Surrogate-model predictions

crystal	symmetry	case	method	pair binding energy at total charge 0 [eV]
α-quartz SiO2	P3221	scandium substituting for silicon paired with a sodium atom at an interstitial site	estimated HSE06	1.32